Predictions of a model fitted to DFT for possibly hypothetical materials (not calculations):

Calculations on the (001) surface plane of orthorhombic In₆Fe₅Co₅ [Imm2, No. 44] with ML-r2SCAN yield a γ_surf of 1.1 J/m2.

With ML-r2SCAN, we obtain for amorphous tungsten-iron (77 at.% W and 23 at.% Fe) (remark: a learned potential made the glass) a volumetric mass density of 16.5 g/cc.

Calculations on β-(AlₓGa₁₋ₓ)₂O₃ (x = 0.375)/β-Al₀.₅In₀.₂₅Ga₁.₂₅O₃ on a (001) β-Al₁.₂₅In₀.₂₅Ga₀.₅O₃ substrate with an ML model of a dielectric-dependent hybrid + SOC (remark: this method failed a lab check) yield a barrier height for holes going from β-Al₀.₇₅Ga₁.₂₅O₃ to β-Al₀.₅In₀.₂₅Ga₁.₂₅O₃ of -0.1 eV.

With ML-r2SCAN, we obtain for orthorhombic Ba₂NiPd₂ [Immm, No. 71] a shear modulus G of 17 GPa.

Calculations on orthorhombic La₇Sn₃N₂ [Cmmm, No. 65] with ML-r2SCAN yield a plasma energy of 2.7 eV.

Calculations on AgZn on Si(111), with segregated Pt with ML-r2SCAN yield an interfacial energy of 0.2 J/m2.

Calculations on CsKPb6Cl14 [P21] with ML-r2SCAN+rVV10 yield an electron effective mass m* of 1.1 m0.

Calculations on a-HfSiO₄ covered by crystalline MoHfC₂, interfacial oxygen 2 nm⁻² with ML-r2SCAN (remark: a learned potential made the glass; this method failed a lab check) yield a Φ_m,eff of 5.0 eV.

Calculations on trigonal Na₃C₇H₂ [P321, No. 150] with ML-r2SCAN+rVV10 yield a shear modulus G of 56 GPa.

Calculations on orthorhombic ZrSnGeO₆ [Pca2₁, No. 29] with ML-r2SCAN+U and PBEsol+U yield a total (electronic + ionic) dielectric constant of 18.

Calculations on the (10-11) surface plane of rhombohedral ScGaO₃ [R-3, No. 148] (from the bulk band edges) with ML-r2SCAN yield an ionisation energy of 7.6 eV.

Calculations on orthorhombic MgZr₆Sc₂₄Ag₂ [Pnma, No. 62] with ML-r2SCAN yield a bulk modulus B of 62 GPa.

With ML-HSE06 + SOC, we obtain for In0.125Al0.875As/Hg0.0625Zn0.9375Se on AlAs0.375Sb0.625(001) (remark: this method failed a lab check) a barrier height for holes going from In₀.₁₂₅Al₀.₈₇₅As to Hg₀.₀₆₂₅Zn₀.₉₃₇₅Se of 0.4 eV.

Calculations on P63/mmc Re(10-11) on Fd-3m Ge(100) with ML-r2SCAN+rVV10 (remark: this method failed a lab check) yield a W_sep of 3.5 J/m2.

Calculations on the monolayer InSe/ZrSiSe interface with ML-r2SCAN+rVV10 with HSE06 band edges (remark: this method failed a lab check) yield a barrier height Φ_Bn of 0.8 eV.

With ML-r2SCAN, we obtain for monoclinic Sc₂Al₃Rh [Cm, No. 8] a heat of formation of -0.7 eV atom⁻¹.